Caption: Bi4ReO8 unit cell. ML-estimated formation energy: -1.21 eV/atom.
Caption: Sn2Na3 unit cell. ML-estimated formation energy: -0.27 eV/atom.
Caption: Si4Mo3 [No. 139] unit cell. ML-estimated formation energy: -0.48 eV/atom.
Caption: SrO3 unit cell. ML-estimated formation energy: -1.68 eV/atom.
Caption: MoN2 (molybdenum dinitride) unit cell. ML-estimated formation energy: -0.28 eV/atom.
Caption: CuSSe unit cell. ML-estimated formation energy: -0.21 eV/atom.
Caption: HfBr4 (hafnium tetrabromide) unit cell. ML-estimated formation energy: -1.56 eV/atom.
Caption: Ca3Ge4 unit cell. ML-estimated formation energy: -0.55 eV/atom.
Caption: CaTl2TeH2O6 unit cell. ML-estimated formation energy: -1.44 eV/atom.